Machine-learning estimates for known or invented materials (not calculations):

compound; space group; system; method; result
VGa₆Al(112) slab; P4/mmm, No. 123; -; ML-RPBE; RPBE ΔE_ads(*N) -0.3 eV
Pm₁₅Lu₃TlAg₉(010) slab; Fmmm, No. 69; -; ML-DFT (r2SCAN); DFT-r2SCAN adsorption energy of atomic carbon 1.2 eV
Ti₃Tc₂Sn(110) slab; P4/mmm, No. 123; -; ML-RPBE; RPBE ΔE_ads(*H) -0.9 eV
Zr3NiSb7; Pnma; (100) surface; ML-RPBE; RPBE ΔE_ads(*H) 0.0 eV
MgTi₄VC₄B₂(10-14) slab; P-3m1, No. 164; -; ML-RPBE; DFT-RPBE OH adsorption energy -1.6 eV
silver aluminium selenide(0001) slab; R-3m, No. 166; -; ML-BEEF-vdW, on RPBE's structures; OOH adsorption energy (BEEF-vdW) 4.0 eV
RhPtSb2; P-3m1; (0001) surface; ML-DFT (r2SCAN); DFT-r2SCAN adsorption energy of atomic hydrogen -0.1 eV
YNi2Ge; Pnma; (001) surface; ML-RPBE; RPBE ΔE_ads(*N) -0.5 eV
LaMn₄Zn₈(100) slab; I4/mmm, No. 139; -; ML-RPBE; DFT-RPBE CO adsorption energy -1.1 eV
ErCoGa2; Cmcm; (131) surface; ML-RPBE; RPBE ΔE_ads(*H) -0.5 eV
RbMn₄S₈(20-25) slab; R-3m, No. 166; -; an ML model of the study of adsorption in HSE06 (starting from r²SCAN's structures); HSE06 adsorption energy of H -0.3 eV
SiSn₂₀Ge₃Se₁₆(0001) slab; P-6, No. 174; -; ML-DFT (r2SCAN); DFT-r2SCAN adsorption energy of atomic nitrogen 0.8 eV
TiCuC; Pnma; (210) surface; ML-DFT (r2SCAN); DFT-r2SCAN adsorption energy of atomic sulfur -2.2 eV
SmPtAs(10-13) slab; P6₃/mmc, No. 194; -; ML-RPBE; DFT-RPBE OH adsorption energy -1.6 eV
HgZnSb₂(11-20) slab; R3m, No. 160; -; ML-RPBE; RPBE ΔE_ads(*H) 0.4 eV
Sc5Se5Te3; P21; (100) surface; ML-DFT (r2SCAN); r2SCAN Ead(OH) -0.5 eV
ZrNbW₁₄(010) slab; Cmmm, No. 65; -; an ML model of the study of adsorption in HSE06+D4 (starting from r²SCAN's structures); HSE06+D4 adsorption energy of oxygen -2.2 eV
La₂CoCu₂(113) slab; P4/mmm, No. 123; -; an ML model of the study of adsorption in HSE06+D4 (starting from r²SCAN's structures); E_ads of CH₃ (HSE06+D4) 0.1 eV
CuHg2AlS4; Pmn21; (010) surface; an ML model of the study of adsorption in HSE06 (starting from r²SCAN+rVV10's structures); HSE06 adsorption energy of C 4.8 eV
YSnPd₃Pt₆Au₆(103) slab; P4/mmm, No. 123; -; ML-RPBE; RPBE ΔE_ads(*S) -1.5 eV
USiTe(001) slab; I4/mmm, No. 139; -; ML-RPBE; DFT-RPBE HCOO adsorption energy -0.3 eV
Y₃SbTe₂(010) slab; Immm, No. 71; -; ML-DFT (r2SCAN); DFT-r2SCAN adsorption energy of atomic fluorine -2.3 eV
Ni₆CuZn₂(201) slab; C2/m, No. 12; -; an ML model of the study of adsorption in HSE06+D4 (starting from r²SCAN's structures); E_ads of H₂O (HSE06+D4) -0.6 eV
RaAl₂Se₄(110) slab; I422, No. 97; -; an ML model of the study of adsorption in HSE06 (starting from r²SCAN+rVV10's structures); HSE06 adsorption energy of H 1.8 eV
Tl₄Zn₃GaSi₃Ge(100) slab; P2/m, No. 10; -; ML-RPBE; RPBE ΔE_ads(*O) 0.4 eV
Nb₂AlVGa₂Sb₂(110) slab; Ama2, No. 40; -; ML-DFT (r2SCAN); DFT-r2SCAN adsorption energy of atomic hydrogen -0.7 eV
CaHfSb₂(10-14) slab; R-3m, No. 166; -; ML-RPBE; RPBE ΔE_ads(*O) -0.5 eV
Sr₂CdCuSnO₅(10-1) slab; P-1, No. 2; -; an ML model of the study of adsorption in HSE06 (starting from r²SCAN's structures); HSE06 adsorption energy of OH 0.4 eV
HfMoZn4; F-43m; (110) surface; ML-RPBE; RPBE ΔE_ads(*O) -1.8 eV
C₆H₁₈B₁₀O₂(001) slab; P-1, No. 2; -; an ML model of the study of adsorption in HSE06 (starting from r²SCAN's structures); HSE06 adsorption energy of N 2.4 eV
V2RhGe2; C2/m; (100) surface; an ML model of the study of adsorption in HSE06+D4 (starting from r²SCAN's structures); HSE06+D4 adsorption energy of hydrogen -0.4 eV
PoBe(110) slab; Pm-3m, No. 221; -; ML-DFT (r2SCAN); DFT-r2SCAN adsorption energy of atomic nitrogen 0.6 eV